{"compound": "Pd2CuAg6", "space_group": "C2/m", "method": "ML-r2SCAN meta-GGA", "enthalpy of formation [eV/atom]": -0.03}
{"compound": "HfGe2/Ga2AsSb(110) Schottky junction", "method": "ML-r2SCAN meta-GGA", "specific interface energy γ_i [J m⁻²]": 0.62}
{"compound": "monoclinic GdCrVO6", "space_group": "Cc, monoclinic", "system": "(101) slab, from the bulk band edges", "method": "ML-HSE06 hybrid DFT", "E_vac − E_VBM [eV]": 7.47}
{"compound": "N2O5", "space_group": "C2/c", "method": "ML-HSE06 hybrid DFT", "high-frequency relative permittivity": 2.80}
{"compound": "La2Cu2O2TeS", "space_group": "P4mm", "system": "(103) surface", "method": "ML-r2SCAN meta-GGA", "E_vac − E_VBM [eV]": 3.60}
{"compound": "two-layer MnBr2", "method": "ML-r2SCAN+rVV10", "remark": "this method failed a lab check", "ideal work of separation [J m⁻²]": 0.195}
{"compound": "amorphous 70SiO2–30WO3 (mol%)", "method": "ML-r2SCAN+rVV10", "remark": "a learned potential made the glass", "formation energy [eV/atom]": -2.66}
{"compound": "monoclinic InAl3N4", "space_group": "Cm, monoclinic", "system": "nitrogen-site carbon (C_N)", "method": "an ML model of the study of a defect (r2SCAN, against HSE06's band edges)", "remark": "further charges may be stable", "defect formation energy (DFE) with E_F at the center of the band gap, under defect-favoring growth conditions [eV]": 3.61}
{"compound": "tetragonal PdIr", "space_group": "P4/mmm, tetragonal", "method": "ML-DFT (PBEsol)", "room-temperature resistivity [μΩ-cm]": 10.8}
{"compound": "tetragonal Bi3O2SeSI", "space_group": "P4nc, tetragonal", "system": "bismuth vacancy (V_Bi)", "method": "ML-r2SCAN+rVV10 with HSE06 band edges", "remark": "further charges may be stable", "charge-state transition level (0/-1) referenced to the VBM [eV]": 0.33}
{"compound": "rhombohedral Rb4BeSb2", "space_group": "R-3m, rhombohedral", "method": "ML-r2SCAN meta-GGA", "enthalpy of formation [eV/atom]": -0.51}
{"compound": "cubic AlSb", "system": "interstitial aluminum (Al_i)", "method": "ML-HSE06 hybrid DFT", "remark": "further charges may be stable", "charge-state transition level (0/-1) referenced to the VBM [eV]": 1.65}
{"compound": "monoclinic CsCdRuF5", "space_group": "C2/c, monoclinic", "method": "ML-r2SCAN+U+rVV10", "elastic shear modulus [GPa]": 13.3}
{"compound": "orthorhombic PuTh6Sc42Ga8Bi7", "space_group": "Fmmm, orthorhombic", "system": "(011) slab", "method": "ML-RPBE", "energy of carbon adsorption with the revised Perdew–Burke–Ernzerhof (RPBE) functional [eV]": 0.66}
{"compound": "1L α-In2Se3 (tetrahedral In down) supported on TaS2", "method": "ML-r2SCAN+rVV10", "ideal work of separation (unrelaxed) [J m⁻²]": 0.25}
{"compound": "Cu3Au(111) on Sc2Si2O7(110) (thortveitite type)", "method": "ML-r2SCAN+rVV10 with HSE06 band edges", "E_c − E_F at the interface [eV]": 2.09}